rhombohedral AlF₃(0001) on cubic Ge(100)
functional: ML-r2SCAN+rVV10
remark: this method failed a lab check
work of separation: 0.7 J m⁻²

Dy3TaO7 (space group P-1)
functional: ML-r2SCAN meta-GGA
E_f: -3.7 eV/atom